According to ML-r²SCAN, NiAu$_5$Ti$_6$ intermetallic (space group Immm) has a lowest plasmon of 12.4 eV. At the ML-r²SCAN level, BaMg6Hg4 (space group P-6m2) shows a lowest plasmon of 9.4 eV. According to ML-r²SCAN, La$_3$MgZn$_4$ intermetallic (space group R$\bar{3}$m) has a lowest plasmon of 11.9 eV. According to ML-r²SCAN, Ca2Sr2Au3 (space group R-3m) has a lowest plasmon of 8.0 eV.